Surrogate-model predictions

According to estimated r2SCAN+rVV10, Pnma TiB(001) on Pnnm FeAs2(001) (remark: this method failed a lab check: work of separation) has a work of separation of 3.47 J/m².
At the estimated r2SCAN+rVV10 level, Pbcn Mo2C(010) on Fm-3m Co(110) shows a work of separation of 4.04 J/m².
At the estimated r2SCAN+rVV10 level, F-43m HfPdSn(100) on F-43m ZnTe(100) shows a work of separation of 1.8 J/m².
According to estimated r2SCAN+rVV10, an orthorhombic barium magnesium fluoride (010)/rhombohedral Ba3Nb2O8(01-12) junction has a work of separation of 0.94 J/m².
According to estimated r2SCAN+rVV10, a CsCl-type TiTc(111)/bct indium(001) junction has a work of separation of 2.93 J/m².
According to estimated r2SCAN+rVV10, a H-phase Ti2AlN(0001)/cubic lithium bromide (100) junction (remark: this method failed a lab check: work of separation) has a work of separation of 0.74 J/m².
At the estimated r2SCAN+rVV10 level, a cubic BaMoO3(100)/cubic cesium lead chloride (100) junction (remark: this method failed a lab check: work of separation) shows a work of separation of 1.27 J/m².
According to estimated r2SCAN+rVV10, C2/m NbTe2(10-1) on Fm-3m NaF(100) (remark: this method failed a lab check: work of separation) has a work of separation of 0.19 J/m².
At the estimated r2SCAN+rVV10 level, Fm-3m Rb2Se(111) on R-3c Ga2O3(0001) shows a work of separation of 0.79 J/m².
According to estimated r2SCAN+rVV10, a tetragonal magnesium silicon arsenide (101)/cubic calcium oxide (100) junction has a work of separation of 0.83 J/m².
At the estimated r2SCAN+rVV10 level, a tetragonal Zr5Te4(100)/orthorhombic Ru2Si(010) junction shows a work of separation of 2.2 J/m².
According to estimated r2SCAN+rVV10, a cubic lanthanum monotelluride (100)/cubic MgPd(110) junction has a work of separation of 1.44 J/m².
According to estimated r2SCAN+rVV10, I4/mmm TiAl3(101) on Fm-3m TaC(100) has a work of separation of 2.31 J/m².
According to estimated r2SCAN+rVV10, a face-centered cubic platinum(110)/tetragonal cobalt distannide (100) junction has a work of separation of 3.51 J/m².
At the estimated r2SCAN+rVV10 level, a tetragonal titanium hydride (101)/tetragonal Zr2Ni(101) junction shows a work of separation of 2.41 J/m².
According to estimated r2SCAN+rVV10, I4/mmm Gd2BiO2(101) on Pm-3m HfRu(111) has a work of separation of 2.64 J/m².
At the estimated r2SCAN+rVV10 level, a cubic Sc3InN(100)/tetragonal Rb2HgO2(001) junction (remark: this method failed a lab check: work of separation) shows a work of separation of 0.4 J/m².
According to estimated r2SCAN+rVV10, an orthorhombic copper monotelluride (001)/trigonal CaMg2Sb2(0001) junction (remark: this method failed a lab check: work of separation) has a work of separation of 0.45 J/m².
At the estimated r2SCAN+rVV10 level, a L12 TmIn3(110)/cubic magnesium silicide (110) junction (remark: this method failed a lab check: work of separation) shows a work of separation of 1.7 J/m².
At the estimated r2SCAN+rVV10 level, the Al3Sc(111)–niobium pentoxide (110) (B-type pentoxide structure) interface (remark: this method failed a lab check: a work of adhesion's change between two substrates) shows a work of separation of 1.63 J/m².
According to estimated r2SCAN+rVV10, a NaCl-type gadolinium antimonide (100)/cubic magnesium silicide (110) junction (remark: this method failed a lab check: work of separation) has a work of separation of 1.23 J/m².
At the estimated r2SCAN+rVV10 level, a hexagonal silver cobalt oxide (0001)/rhombohedral rhodium trifluoride (0001) junction shows a work of separation of 2.36 J/m².
According to estimated r2SCAN+rVV10, a FeB-type titanium monoboride (001)/monoclinic scandium disilicate (010) junction (remark: this method failed a lab check: work of separation) has a work of separation of 2.2 J/m².
At the estimated r2SCAN+rVV10 level, a β-DyH2(110)/bcc chromium(111) junction shows a work of separation of 2.2 J/m².